Estimates for ideal, clean interfaces

surrogate r2SCAN+rVV10 predicts that ScAl3(110) deposited on KDyS2(10-14) (remark: this method failed a lab check: work of separation) has a work of separation of 1.03 J m-2.